Estimated by a model fitted to DFT

ML-HSE06 predicts that the K interstitial with P at a site normally held by Si as its nearest neighbour in 3C-SiC has a binding energy evaluated at mid-gap of -0.51 eV.